Surrogate-model predictions

surrogate HSE06 run on zinc-blende GaAs, one In atom in place of a host Ga atom directly beside one Al atom in place of a host Ga atom finished: binding energy (positive if they attract) (Al_Ga(0) + In_Ga(0) → Al_Ga–In_Ga(0)) = -0.01 eV
ML-predicted HSE06 run on zinc-blende GaP in F-43m, 1NN complex of Be on the Ga sublattice with substitutional C on the P site finished: pair binding energy at total charge -1 = -0.46 eV